Ir(111) on a Si2N2O(010) (sinoite structure) substrate
functional: ML-r2SCAN+rVV10 with HSE06 band edges
barrier height ΦBn: 4.55 eV

Co(0001) on an AlF3(10−10) (rhombohedral trifluoride structure) substrate
functional: ML-r2SCAN+rVV10 with HSE06 band edges
barrier height ΦBn: 2.87 eV

Zn(0001) on a PbF2(110) (fluorite structure) substrate
functional: ML-r2SCAN+rVV10 with HSE06 band edges
barrier height ΦBn: 2.15 eV

Y(0001) on a LiYF4(112) (scheelite structure) substrate
functional: ML-r2SCAN+rVV10 with HSE06 band edges
barrier height ΦBn: 2.58 eV

NiAl(110) on a LiGaO2(100) (β-NaFeO2 structure) substrate
functional: ML-r2SCAN+rVV10 with HSE06 band edges
barrier height ΦBn: 1.42 eV

Ni(001) on CaTiO3(100) (orthorhombic perovskite structure)
functional: ML-r2SCAN+rVV10 with HSE06 band edges
barrier height ΦBn: 0.25 eV

Al(111) on a B2O3(01−11) (trigonal boria structure) substrate
functional: ML-r2SCAN+rVV10 with HSE06 band edges
barrier height ΦBn: 2.75 eV

Cr(110) on CuAlO2(01−12) (delafossite structure)
functional: ML-r2SCAN+rVV10 with HSE06 band edges
barrier height ΦBn: 1.71 eV

Ag(111) on a CaTiO3(100) (orthorhombic perovskite structure) substrate
functional: ML-r2SCAN+rVV10 with HSE06 band edges
barrier height ΦBn: 0.29 eV

Pd(111) on a LiNbO3(11−20) (lithium niobate structure) substrate
functional: ML-r2SCAN+rVV10 with HSE06 band edges
barrier height ΦBn: 1.40 eV

TiN(001) on a ZnWO4(010) (wolframite structure) substrate
functional: ML-r2SCAN+rVV10 with HSE06 band edges
barrier height ΦBn: 0.16 eV

Pb(111) on a Si3N4(0001) (β-silicon nitride structure) substrate
functional: ML-r2SCAN+rVV10 with HSE06 band edges
barrier height ΦBn: 3.72 eV